Estimates, from a fitted model

Columns: ML-estimated atomic volume [Å³]; ML-estimated coefficient of thermal conductivity [W/(m K)]; ML-estimated Young's modulus [GPa]; ML-estimated Debye temperature [kelvin]
YH4O2: 8.75 2.5 76 458
SbIO7F6 (space group P212121, no. 19): 15.50 1.3 22 198
RbEuF4: 16.93 2.4 57 259
BiY2BaO5: 15.58 1.5 140 346
Na2ClNO3: 15.54 1.5 29 300
TcNa2I6: 36.7 0.60 16 116
WSrCa2O6: 13.47 2.3 160 436
MoV2RbNaO9: 15.49 1.6 55 320
Li6Al2P3H18C3O12: 9.64 1.8 39 426
CaClC2O9: 15.11 2.2 28 304
CuSmCaO3I: 17.31 2.0 80 274
K3AsS3 (space group R3m, no. 160): 29.1 1.1 22 208
CsBiF5.4H0.6: 18.01 0.56 24 162
LaCoTe4: 27.7 3.7 67 202
CoH4I2O8: 11.75 1.1 45 281
CaSnEu2O6: 13.39 4.1 170 421
TaCu2H8C8N4F6: 11.40 1.9 24 253
V3NdO9: 13.79 2.5 72 350
BaO9Si4: 12.45 2.8 170 605
BiNb2S10: 24.0 1.3 34 209
NbMg2GdO6: 11.53 2.6 200 518
Sm4O3N2: 16.12 2.5 160 343
Tb3Si2Se8Br: 24.9 0.77 59 218
Ni2BaK2O8Br8: 22.8 1.2 29 185